Estimated by a model fitted to DFT

ML-estimated r2SCAN+rVV10 predicts that TaS<sub>3</sub>(10-1) (P2<sub>1</sub>/m) covered by NiTe<sub>2</sub>(0001) (P-3m1) has an ideal work of separation (W<sub>sep</sub>) of 0.3 J/m2. ML-estimated r2SCAN+rVV10 predicts that GaAs(110) (F-43m) covered by V<sub>2</sub>MoO<sub>8</sub>(010) (Cmm2) has an ideal work of separation (W<sub>sep</sub>) of 1 J/m2. ML-estimated r2SCAN+rVV10 gives Fm-3m TaC(100) on P42/mnm MgH2(101) (remark: this method failed a lab check: work of separation) an ideal work of separation (W<sub>sep</sub>) of 1.7 J/m2. ML-estimated r2SCAN+rVV10 predicts that P3221 SiO2(10-10) on C2/c Nb2O5(001) has an ideal work of separation (W<sub>sep</sub>) of 2.1 J/m2.